Surrogate-model predictions for materials that may not exist (not simulated directly).

Crystal & Symmetry & Case & Functional & Remark & Result \\
\hline
TlPd2Se3 & P-3m1 & (0001) surface & ML-r2SCAN & - & specific surface energy 0.13 J m⁻² \\
Si$_5$Sn$_6$Ge$_4$O$_{20}$ & Cc & - & ML-r2SCAN & - & compression modulus 26.6 GPa \\
BaMgSiS$_4$ & P2$_1$/m & temperature: 300 & ML-r2SCAN & - & mean κ$_{lat}$ at room temperature with no phonon–isotope scattering (r2SCAN phonon BTE) 1.03 W m⁻¹ K⁻¹ \\
Ir$_3$Sn$_4$ & Pnma & - & ML-r2SCAN & - & shear modulus 58 GPa \\
RbPrSe$_2$(0001)/hexagonal MoTe$_2$(0001) junction & - & - & ML-r²SCAN+rVV10 with HSE06 band edges & 4f levels left out & valence band offset (RbPrSe$_2$ relative to MoTe$_2$) 0.90 eV \\
TiVMo$_2$(110) surface & F$\bar{4}$3m & - & ML-RPBE & - & DFT-RPBE OH adsorption energy -1.63 eV \\
La$_2$BeC$_2$ & I4/mmm & - & ML-HSE06 & - & estimated E$_g$ 0.00 eV \\
K$_2$GeCl$_6$ & Fm$\bar{3}$m & - & ML-HSE06 & - & high-frequency dielectric constant 2.82 \\